Machine-learning estimates, not calculations

surrogate HSE06 gives substitutional Se on the O site next to substitutional I on the O site in monoclinic HfO2 (P21/c) (remark: shallow levels aren't counted) a +1/-1 ionization level above the VBM of 4.99 eV.

ML-r2SCAN predicts that vacancy-mediated vanadium diffusion on the Si sublattice in 3C-SiC (F-43m) (singly positive) has a migration barrier of 5.67 eV.

ML-estimated HSE06 gives the nearest-neighbour configuration of the Be interstitial and S at a site normally held by O in monoclinic ZrO2 (P21/c) a fixed-charge binding energy for S_O(0) + Be_i(-2) → S_O–Be_i(-2) of 0.48 eV.

estimated HSE06 gives interstitial O directly beside the Fe_i defect in sapphire (Al2O3) a binding energy with the Fermi level at mid-gap of 1.52 eV.

estimated HSE06 predicts that substitutional Y on the Ga site and the F-on-N substitution side by side in wurtzite GaN (P63mc) has a binding energy (attraction positive) for F_N(0) + Y_Ga(0) → F_N–Y_Ga(0) of 0.8 eV.